ML-r²SCAN gives dilute-limit Ni incorporation in scandium [P6₃/mmc] an impurity solution energy relative to its pure element of 0.14 eV. ML-r²SCAN gives a dilute In solute in Mo [Im-3m] an impurity solution energy relative to its pure element of 0.84 eV.